# Values estimated by a neural network for materials that may not exist

Crystal & Theory & Remark & eWF [eV] \\
\hline
crystalline Zr3WN4 on amorphous ZrO2 with 7 O/nm² between them & ML-r²SCAN & a learned potential made the glass; this method failed a lab check & 4.3 \\
TaNb/a-Al₂O₃ stack, with 4.5 O/nm² at the interface & ML-r²SCAN & a learned potential made the glass; this method failed a lab check & 4.1 \\
crystalline MoNb/a-Al₂O₃ stack & ML-r²SCAN & a learned potential made the glass; this method failed a lab check & 4.1 \\
crystalline WIrN₂/a-Al₂O₃ stack, with 4.5 O/nm² at the interface & ML-r²SCAN & a learned potential made the glass; this method failed a lab check & 5.3 \\